Estimated by a model fitted to DFT

Formula  System  Theory  Remark  (0/-1) acceptor level below the conduction band [eV]
rhombohedral LAO  defect pair of magnesium incorporated on the aluminum sublattice and molybdenum incorporated on the aluminum sublattice (Mg(Al)–Mo(Al))  ML-predicted HSE06  shallow levels aren't counted  1.18